# Approximate values from a learned model for possibly hypothetical materials (not first-principles results)

According to ML-r2SCAN+rVV10, ScF$_{3}$(110) grown on LuMg(100) (remark: this method failed a lab check) has a work of separation (WoS) of 1.73 J/m².
At the ML-r2SCAN+rVV10 level, CaMg$_{2}$N$_{2}$(0001) grown on BaCu$_{2}$Se$_{2}$(001) (remark: this method failed a lab check) shows a work of separation (WoS) of 1.27 J/m².
At the ML-r2SCAN+rVV10 level, CaSc$_{2}$O$_{4}$(001) grown on ZnSiN$_{2}$(010) (remark: this method failed a lab check) shows a work of separation (WoS) of 2.08 J/m².
At the ML-r2SCAN+rVV10 level, TaAs$_{2}$(20-1) grown on Sr$_{2}$Ru$_{3}$O$_{10}$(110) (remark: this method failed a lab check) shows a work of separation (WoS) of 2.36 J/m².
According to ML-r2SCAN+rVV10, AuSn(10-10) grown on SrTiO$_{3}$(110) (remark: this method failed a lab check) has a work of separation (WoS) of 0.67 J/m².
At the ML-r2SCAN+rVV10 level, Fd-3m Mg2GeO4(110) on Fm-3m PbSe(110), fit 3 (remark: this method failed a lab check) shows a work of separation (WoS) of 1.20 J/m².
According to ML-r2SCAN+rVV10, Ge$_{2}$As$_{2}$Te$_{5}$(0001) grown on NaCl(100) (remark: this method failed a lab check) has a work of separation (WoS) of 0.22 J/m².
According to ML-r2SCAN+rVV10, CaF$_{2}$(111) grown on MgO(100) (remark: this method failed a lab check) has a work of separation (WoS) of 0.51 J/m².
At the ML-r2SCAN+rVV10 level, Sb$_{2}$Te(0001) grown on Cu$_{2}$ZnGeSe$_{4}$(001) (remark: this method failed a lab check) shows a work of separation (WoS) of 0.48 J/m².
At the ML-r2SCAN+rVV10 level, NbC(100) grown on CsBr(110) (remark: this method failed a lab check) shows a work of separation (WoS) of 0.42 J/m².
At the ML-r2SCAN+rVV10 level, Rh(111) grown on monoclinic MoO$_{2}$(010) (remark: this method failed a lab check) shows a work of separation (WoS) of 2.26 J/m².
According to ML-r2SCAN+rVV10, BaSe(100) grown on hexagonal MoS$_{2}$(0001) (remark: this method failed a lab check) has a work of separation (WoS) of 0.35 J/m².
At the ML-r2SCAN+rVV10 level, TmAu(111) grown on RbYS$_{2}$(0001) (remark: this method failed a lab check) shows a work of separation (WoS) of 0.32 J/m².
According to ML-r2SCAN+rVV10, Re(10-11) grown on SrY$_{2}$O$_{4}$(001) (remark: this method failed a lab check) has a work of separation (WoS) of 1.78 J/m².
At the ML-r2SCAN+rVV10 level, SrSiO$_{3}$(100) grown on GeAsSe(001), lattice match 2 (remark: this method failed a lab check) shows a work of separation (WoS) of 0.30 J/m².
According to ML-r2SCAN+rVV10, ScAlCO(01-12) grown on Y$_{2}$SiO$_{5}$(20-1) (remark: this method failed a lab check) has a work of separation (WoS) of 1.37 J/m².
According to ML-r2SCAN+rVV10, Co$_{2}$Si(001) grown on TiSi$_{2}$(111) (Fddd), lattice match 3 (remark: this method failed a lab check) has a work of separation (WoS) of 3.70 J/m².
According to ML-r2SCAN+rVV10, Pm-3m CsAu(110) on I4/mmm Bi2O2Te(101) (remark: this method failed a lab check) has a work of separation (WoS) of 0.61 J/m².
At the ML-r2SCAN+rVV10 level, YScO$_{3}$(001) grown on Ca$_{2}$Ge(100) (remark: this method failed a lab check) shows a work of separation (WoS) of 1.24 J/m².
At the ML-r2SCAN+rVV10 level, InGaAs$_{2}$(100) [zincblende (110)] grown on Cu$_{2}$ZnSnS$_{4}$(100) (remark: this method failed a lab check) shows a work of separation (WoS) of 1.04 J/m².
According to ML-r2SCAN+rVV10, R-3m RbTbSe2(10-11) on P3221 SiO2(10-11), fit 2 (remark: this method failed a lab check) has a work of separation (WoS) of 1.43 J/m².
According to ML-r2SCAN+rVV10, Ti(0001) grown on TlAgTe(100) (remark: this method failed a lab check) has a work of separation (WoS) of 2.19 J/m².
At the ML-r2SCAN+rVV10 level, Pt(111) grown on SrV$_{2}$O$_{6}$(001), lattice match 2 (remark: this method failed a lab check) shows a work of separation (WoS) of 0.89 J/m².
According to ML-r2SCAN+rVV10, Y$_{2}$O$_{3}$(110) grown on Cu$_{2}$ZnSnS$_{4}$(100), lattice match 2 (remark: this method failed a lab check) has a work of separation (WoS) of 0.69 J/m².
At the ML-r2SCAN+rVV10 level, P21/c Mg3P2O8(011) on Fm-3m MgSe(100) (remark: this method failed a lab check) shows a work of separation (WoS) of 0.44 J/m².
According to ML-r2SCAN+rVV10, I4/mmm TiH2(101) on P213 RhSi(100) (remark: this method failed a lab check) has a work of separation (WoS) of 2.33 J/m².
According to ML-r2SCAN+rVV10, Sr$_{2}$Nb$_{2}$O$_{7}$(010) grown on CaMg$_{2}$Sb$_{2}$(0001) (remark: this method failed a lab check) has a work of separation (WoS) of 0.80 J/m².
According to ML-r2SCAN+rVV10, SnSe$_{2}$(0001) grown on LaMg$_{2}$(111) (remark: this method failed a lab check) has a work of separation (WoS) of 3.18 J/m².
According to ML-r2SCAN+rVV10, Pt(110) grown on tetragonal GeO$_{2}$(110) (remark: this method failed a lab check) has a work of separation (WoS) of 1.28 J/m².
According to ML-r2SCAN+rVV10, BaZrO$_{3}$(100) grown on Sb(0001) (remark: this method failed a lab check) has a work of separation (WoS) of 0.44 J/m².
According to ML-r2SCAN+rVV10, Nd$_{2}$S$_{3}$(101) grown on Si$_{3}$Ge(112) [diamond structure (110)] (remark: this method failed a lab check) has a work of separation (WoS) of 1.10 J/m².
At the ML-r2SCAN+rVV10 level, RbSmO$_{2}$(10-14) grown on InSe(0001) (P6$_{3}$/mmc) (remark: this method failed a lab check) shows a work of separation (WoS) of 0.30 J/m².